Estimates, from a fitted model

For each compound: ML-estimated characteristic Debye temperature [kelvins]; ML-estimated formation enthalpy [eV/at.]; ML-estimated volume per atom [Å³ per atom]; ML-estimated highest zone-center phonon frequency [cm⁻¹]; ML-estimated bulk modulus [gigapascals]
CaMn2Sb3Tb | 230 -0.75 25.9 220 47.7
Au2Cr3Te3 | 157 -0.27 22.2 240 56
CeMn6Sn6 | 298 -0.22 19.00 250 63
YNi0.6392Pt0.0408Pb3.13 (Cmmm, No. 65) | 165 -0.38 25.4 180 61
BaPSn | 219 -0.9 31.3 290 41.6
Cr0.88Fe0.12 | 574 0.07 11.98 340 191
Ga4InSb5 | 251 -0.19 29.6 220 54
Cu3GeIr | 285 -0.10 12.91 280 167